Surrogate-model predictions

[ML-predicted r²SCAN+rVV10] Fm-3m scandium dodecaboride (100) on top of P63/mmc Ti2AlC(0001): work of separation = 5.09 J/m²
[ML-predicted r²SCAN+rVV10] R-3m arsenic(0001) on top of P4/mmm TiAlN2(001) [rock salt (100)]: work of separation = 1.35 J/m²
[ML-predicted r²SCAN+rVV10] Fm-3m VN(100) on P4/mbm Ta3B2(100): work of separation = 3.3 J/m²
[ML-predicted r²SCAN+rVV10] Pnma platinum monogermanide (001) on top of Fm-3m mercuric fluoride (100) (remark: this method failed a lab check: work of separation): work of separation = 1.77 J/m²
[ML-predicted r²SCAN+rVV10] F-43m cadmium selenide (100) on top of Pm-3m rubidium manganese fluoride (100): work of separation = 0.72 J/m²
[ML-predicted r²SCAN+rVV10] Fm-3m PaAs(100) on top of C2/m cobalt monogermanide (001): work of separation = 3.21 J/m²
[ML-predicted r²SCAN+rVV10] Pm-3m CuAu3(111) on P6/mmm YSi2(10-10): work of separation = 2.2 J/m²
[ML-predicted r²SCAN+rVV10] silver(001) coating on sinoite-type disilicon dinitride oxide (010) (remark: this method failed its lab check): work of separation = 1.21 J/m²
[ML-predicted r²SCAN+rVV10] I4/mcm TiSb2(110) on P4/mmm CoPt(001): work of separation = 3.4 J/m²
[ML-predicted r²SCAN+rVV10] Pnma dinickel germanide (100) on top of Im-3m chromium(110): work of separation = 3.8 J/m²
[ML-predicted r²SCAN+rVV10] P6/mmm YSi2(11-20) on Pnma NiGe(001): work of separation = 1.8 J/m²
[ML-predicted r²SCAN+rVV10] P63/mmc lanthanum(0001) on top of P6/mmm BaAg5(10-10): work of separation = 2.12 J/m²
[ML-predicted r²SCAN+rVV10] Fm-3m vanadium nitride (100) on top of Fm-3m Co2MnSi(111): work of separation = 3.15 J/m²
[ML-predicted r²SCAN+rVV10] Fm-3m Co(110) on Pbca HfO2(010) (remark: this method failed a lab check: work of separation): work of separation = 1.79 J/m²
[ML-predicted r²SCAN+rVV10] copper(001) coating on fluorite-type lead fluoride (111) (remark: this method failed a lab check: a work of adhesion's change between two substrates): work of separation = 0.73 J/m²
[ML-predicted r²SCAN+rVV10] P63/mmc Ti2AlN(0001) on 4H SiC(10-10) (remark: this method failed a lab check: work of separation): work of separation = 4.6 J/m²
[ML-predicted r²SCAN+rVV10] Fm-3m mercury polonide (110) on top of Fd-3m HfMo2(110): work of separation = 3.03 J/m²
[ML-predicted r²SCAN+rVV10] Fm-3m neodymium monotelluride (100) on top of F-43m gallium antimonide (110) (remark: this method failed a lab check: work of separation): work of separation = 0.84 J/m²
[ML-predicted r²SCAN+rVV10] Fddd RuGa2(111) on top of P21/c barium orthotitanate (001): work of separation = 1.12 J/m²
[ML-predicted r²SCAN+rVV10] Pm-3m YMg(100) on top of P21/m zirconium tritelluride (001): work of separation = 2.22 J/m²
[ML-predicted r²SCAN+rVV10] Pm-3n Nb3Au(100) on top of Fm-3m cobalt(100): work of separation = 4 J/m²
[ML-predicted r²SCAN+rVV10] P-6m2 tungsten mononitride (10-10) on top of P63/mmc manganese antimonide (10-11): work of separation = 1.3 J/m²
[ML-predicted r²SCAN+rVV10] P-31m ditantalum nitride (0001) on top of Fm-3m rhodium(111): work of separation = 6.39 J/m²
[ML-predicted r²SCAN+rVV10] Im-3m tantalum(110) on top of P21/c hafnium oxide (10-1) (remark: this method failed a lab check: work of separation): work of separation = 2.15 J/m²